Estimates from a network trained on simulations for materials that may not exist

amorphous 70Al2O3-26Nb2O5-4P2O5 (mol%) by ML-r2SCAN+rVV10 (remark: a learned potential made the glass) => elastic modulus 128 GPa